Estimated by a model fitted to DFT

Crystal & Space group & Case & Method & Remark & Result \\
\hline
β-Ga2O3 & - & nearest-neighbor pair of Zn replacing a Ga atom and a Mo_Ga substitution & surrogate HSE06 & - & pair binding energy at total charge +1 0.92 eV \\
CdTe & - & F substituting Te and migrating via a Te vacancy [-1], zinc-blende & ML-estimated HSE06 & - & migration barrier 1.83 eV \\
SiGe, ordered as zinc blende (the real alloy is random) & - & one Cr atom in an interstitial position as a nearest neighbour of substitutional Ag on the Si site & ML-HSE06 & shallow levels aren't counted & +1/0 ionization level above the VBM 0.2 eV \\
diamond cubic Si & - & Sn_Si-Mn_i complex & estimated HSE06 & - & reaction energy gain for Sn_Si(0) + Mn_i(0) → Sn_Si–Mn_i(0) 0.1 eV \\
BN & - & -5 state of the K_B-V_B pair, zinc-blende & ML-r2SCAN & - & migration barrier 3.49 eV \\
polar orthorhombic HfO2 & Pca21 & substitutional Mg on the Hf site with the F interstitial as its nearest neighbour & ML-estimated HSE06 & - & energy released by the reaction Mg_Hf(-2) + F_i(-1) → Mg_Hf–F_i(-3) 0.05 eV \\
zinc-blende GaP & - & Te_P substitutional defect as a nearest neighbour of a single I atom replacing P & ML-predicted HSE06 & - & complex binding energy for total charge +3 -0.69 eV \\
CuAu-I ordered InGaAs2 & - & Li_Ga-Mg_In complex, an ordered alloy & ML-estimated HSE06 & shallow levels aren't counted & 0/-1 thermodynamic level (from VBM) 0.1 eV \\
SiO2 & P3221 & 0 state of Hf_i, α-quartz & ML-estimated r2SCAN & - & long-range migration barrier 1.34 eV \\
ZnTe & F-43m & C(i)(-2), zinc-blende & ML-estimated HSE06 & - & kinetic barrier to long-range diffusion 0.97 eV \\
wurtzite GaN & - & F atom at an interstitial site beside a Si atom occupying a N site & estimated HSE06 & shallow levels aren't counted & location of ε(+4/+2) above the valence band edge 0.52 eV \\
w-AlN & - & complex of Ge on the Al site and Mn substituting for Al & surrogate HSE06 & shallow levels aren't counted & transition level above valence band (+3/+2) 0.08 eV \\
rock-salt MgO & - & Ca occupying one Mg site directly beside an extra C atom between lattice sites & surrogate HSE06 & - & binding energy of the 0 complex 0.29 eV \\
Cu2O & Pn-3m & nearest-neighbor pair of substitutional Cl on the O sublattice and an As_Cu substitution & ML-predicted HSE06 & shallow levels aren't counted & 0/-1 thermodynamic level below the CBM 0.49 eV \\
monoclinic ZrO2 & P21/c & vacancy of O next to interstitial Cr & ML-HSE06 & shallow levels aren't counted & (-1/-2) level measured from the valence band maximum 5.01 eV \\
beta-Si3N4 & P63/m & La substituting for Si as a nearest neighbour of a single H interstitial & ML-estimated HSE06 & - & binding energy when E_F lies at mid-gap 1.61 eV \\